Estimates from a network trained on simulations:

amorphous Hf82Y13Mg5 oxide was studied in ML-r2SCAN+rVV10 (remark: a learned potential made the glass), where its tensile modulus equals 145 GPa. Within ML-r2SCAN+rVV10, amorphous Si65Ta35 oxide (remark: a learned potential made the glass) is found to have a tensile modulus of 69 GPa. Within ML-r2SCAN+rVV10, a-Sn0.31Ge0.29In0.23Ga0.17O1.8 (remark: a learned potential made the glass) is found to have a tensile modulus of 104 GPa. a-Si0.12Sb0.28Te0.6 was studied in ML-r2SCAN+rVV10 (remark: a learned potential made the glass), where its tensile modulus equals 19 GPa. Within ML-r2SCAN+rVV10, amorphous Sb39Ge13Te48 (remark: a learned potential made the glass) is found to have a tensile modulus of 23 GPa. Within ML-r2SCAN+rVV10, amorphous Hf64Na36 oxide (remark: a learned potential made the glass) is found to have a tensile modulus of 101 GPa. a-Si0.52P0.32Ba0.16O2 was studied in ML-r2SCAN+rVV10 (remark: a learned potential made the glass), where its tensile modulus equals 48 GPa. amorphous hafnium strontium oxynitride (Sr/(Hf+Sr) = 0.39, N/(N+O) = 0.16) was studied in ML-r2SCAN+rVV10 (remark: a learned potential made the glass), where its tensile modulus equals 96 GPa. Within ML-r2SCAN+rVV10, a-Ta0.96Ba0.04O2.44 (remark: a learned potential made the glass) is found to have a tensile modulus of 89 GPa. W0.52Cu0.29Hf0.19 metallic glass was studied in ML-r2SCAN (remark: a learned potential made the glass; the modulus is about 15% above a fully relaxed glass's), where its tensile modulus equals 148 GPa. Within ML-r2SCAN+rVV10, amorphous Ge24S52Te24 (remark: a learned potential made the glass) is found to have a tensile modulus of 16 GPa. a-Ba0.52B0.38P0.1O1.34 was studied in ML-r2SCAN+rVV10 (remark: a learned potential made the glass), where its tensile modulus equals 41 GPa.